Calculated results with some random noise added

crystal; space group; system; functional; remark; result
cubic Y2O3; Ia-3; Si on Y's site next to interstitial O; approximate HSE; -; binding energy (positive if they attract) (Si_Y(+1) + O_i(0) → Si_Y–O_i(+1)) -0.08 eV
monoclinic hafnium oxide; P2₁/c; tungsten-on-hafnium substitution adjacent to a lutetium-on-hafnium substitution (W_Hf–Lu_Hf); approximate HSE; -; binding energy (positive if they attract) (between neutral defects) 3.89 eV
α-alumina; -; aluminum vacancy defect adjacent to a chlorine-on-oxygen substitution (Vac_Al–Cl_O); approximate HSE; "Cl_O–v_Al can rearrange into a lower defect; v_Al can rearrange into a lower defect"; binding energy (positive if they attract) (Fermi level at mid-gap) 3.17 eV
zinc-blende GaAs; F-43m; Sn on Ga's site next to interstitial H; approximate HSE; -; binding energy (positive if they attract) (Sn_Ga(+1) + H_i(-1) → Sn_Ga–H_i(0)) -0.1 eV
tetragonal SrTiO3; I4/mcm; F on O's site next to a vacancy of O; approximate HSE; "sensitive to the host's soft mode; the perfect host can distort, which the reference lacks"; binding energy (positive if they attract) (F_O(+1) + v_O(+2) → F_O–v_O(+3)) -0.14 eV
HZO; Pc; nitrogen-on-oxygen substitution adjacent to a gallium-on-hafnium substitution (N_O–Ga_Hf), an ordered alloy; approximate HSE; -; binding energy (positive if they attract) (Ga_Hf(-1) + N_O(+4) → Ga_Hf–N_O(+3)) 2.81 eV
β-Ga2O3; C2/m; Fe on Ga's site next to interstitial H; approximate HSE; -; binding energy (positive if they attract) (between neutral defects) 1.09 eV
boron nitride; F-43m; nitrogen vacancy defect adjacent to a carbon-on-boron substitution (Vac_N–C_B); approximate HSE; "C_B–v_N can rearrange into a lower defect; v_N can rearrange into a lower defect"; binding energy (positive if they attract) (C_B(+1) + v_N(-1) → C_B–v_N(0)) 2.9 eV
ZrSiO4; I41/amd; F on O's site next to a vacancy of Zr; approximate HSE; "the host may rearrange around F_O–v_Zr(+2); a lower state of F_O–v_Zr(+2) may be missing; the host may rearrange around v_Zr(+1); a lower state of v_Zr(+1) may be missing"; binding energy (positive if they attract) (F_O(+1) + v_Zr(+1) → F_O–v_Zr(+2)) 1.19 eV
cubic gallium phosphide; -; tellurium-on-phosphorus substitution adjacent to a cadmium-on-gallium substitution (Te_P–Cd_Ga); approximate HSE; -; binding energy (positive if they attract) (Fermi level at the valence band's top) 0.63 eV
rutile tin dioxide; P4₂/mnm; tin vacancy defect adjacent to an antimony-on-tin substitution (Vac_Sn–Sb_Sn); approximate HSE; "Sb_Sn–v_Sn can rearrange into a lower defect; v_Sn(-4) may not be converged; v_Sn can rearrange into a lower defect"; binding energy (positive if they attract) (Fermi level at the conduction band's bottom) 1.74 eV
HfSiO4; I41/amd; vacancy of O next to a vacancy of O; approximate HSE; -; binding energy (positive if they attract) (v_O(0) + v_O(+1) → v_O–v_O(+1)) 0.92 eV